{"compound": "Tl2C2O4", "space_group": "P21/c", "method": "ML-r2SCAN", "average ħω_LO [meV]": 24.9}